These calculated values have been blurred a little, so none is exact

compound  symmetry  case  theory  remark  result
BN  -  Ta_i in charge state +2, zinc-blende, unpaired electrons: 1  approximate HSE06  -  activation energy for migration (in all three dimensions) 2.65 eV
CdTe  F-43m  migration of interstitial S, zinc-blende, charge 0  approximate r2SCAN  The final single points moved r2SCAN's barrier by +0.14 eV, so it depends on the k-points, or on which electronic state a run finds  diffusion barrier (in all three dimensions) 0.35 eV
zircon, ZrSiO4  -  Be interstitial, q = +2  approximate HSE06  -  hopping barrier for long-range diffusion (along [0 0 1]) 0.47 eV
zinc-blende ZnTe  -  Si in interstitial configuration with charge +2  approximate r2SCAN  -  migration barrier (in all three dimensions) 1 eV
zinc-blende AlAs  -  interstitial Ni carrying total charge 0  approximate r2SCAN  -  diffusion barrier (in all three dimensions) 0.54 eV
SiC  F-43m  interstitial Ge [0], 3C  approximate HSE06  -  migration energy (in all three dimensions) 2.14 eV
La2O3  -  Fe substituting La and migrating via a La vacancy, q = -3, hexagonal, unpaired electrons: 5  approximate r2SCAN  -  long-range migration barrier (within the (0 0 1) plane) 1.47 eV
zinc-blende ZnS  -  Al_Zn-V_Zn pair, q = -1  approximate HSE06  -  energy barrier for diffusion (excluding formation) (in all three dimensions) 1.71 eV
ZrO2  -  Pd_i(+2), monoclinic  approximate r2SCAN  -  kinetic barrier to long-range diffusion (within the (1 0 0) plane) 3.35 eV
HfO2  -  -5 state of vacancy-assisted Al on Hf sites (with V_Hf), polar orthorhombic  approximate HSE06  The guest and the vacancy have formal charges of one sign, so they may repel, and be kept together only by the definition  migration barrier (along [0 0 1]) 2.23 eV
Y2O3  Ia-3  Pt interstitial in the +2 charge state, bixbyite  approximate r2SCAN  -  activation energy for migration (in all three dimensions) 1.04 eV
Al2O3  -  He interstitial, q = 0, θ-phase  approximate r2SCAN  -  migration energy (along [0 1 0]) 0.6 eV